Surrogate-model predictions

estimated HSE run on tetragonal hafnium orthosilicate (I41/amd), interstitial nickel atom adjacent to an interstitial sodium atom finished: binding energy (positive if they attract) (Na_i(+1) + Ni_i(+1) → Na_i–Ni_i(+2)) = -0.25 eV
surrogate HSE run on InGaZnO4 (P2/m), Fe on In's site next to Na on Zn's site, an ordered alloy finished: binding energy (positive if they attract) (Fe_In(+1) + Na_Zn(0) → Fe_In–Na_Zn(+1)) = 0.55 eV
ML-estimated HSE run on α-aluminum oxide, tin at the aluminum position adjacent to gallium at the aluminum position finished: binding energy (positive if they attract) (Ga_Al(-2) + Sn_Al(-1) → Ga_Al–Sn_Al(-3)) = -0.22 eV
surrogate HSE run on diamond cubic silicon (Fd-3m), silicon interstitial adjacent to nitrogen on a lattice site finished: binding energy (positive if they attract) (N_Si(0) + Si_i(+1) → N_Si–Si_i(+1)) = 3.59 eV